Estimates, from a fitted model

For each compound: ML-estimated Debye temperature [K]; ML-estimated thermal conductivity k [W/m·K]; ML-estimated modulus of elasticity [gigapascals]
RbAgSnSe3 149 0.38 27
ZrOs1.98Fe0.02 [P63/mmc] 347 11 310
Ba4FeSbO8 345 1.6 130
K3Mg2S4 286 1.6 36
Tm2SnPd2 215 20 100
CsMn2Tl2ICl6 139 0.40 22
LuTlIr4 218 5.9 200
Tm2Ni3Sn5 264 18 110
cubic LaAl20F2 [Fd-3m, No. 227] 444 28 110
hexagonal SrV9Ir2 [P6/mmm, No. 191] 365 14 180
Ti1.86Hf3.14Sn3 274 5.7 160
SiRh3 368 14 250
Al2HgAs2Se7 184 0.62 37
Ni8N7 498 32 220
TbNi0.74Bi1.86Sb0.04 184 12 79
Nb0.96Rh0.04 274 33 90
Fe2.5344Mn0.1056GeTe2 219 3.5 62
Zn2Os2O7 476 5.8 200
Sc4B7Pd3BrO19 509 7.9 140
Sr1.96Ba0.04CeIrO6 345 2.3 120
YRhBi3 163 7.2 69
Eu6Ga3Ge8 239 2.6 80
TaTiNbPt3 282 16 250
cubic RbGe3 [Pm-3m, No. 221] 219 9 46
LuSnIr 238 11 140
Ce2GaCuNi4 236 7.9 90
Ta3Al3Re4As6S18 252 2.0 61
ZnSe0.4815S0.4815 302 9 80
LiMgAsO4 567 4.1 140
TiTbVO3 452 3.0 210
Sn0.3982Ge0.5974Te 180 1.0 38
Y3Bi4Co3 234 1.8 110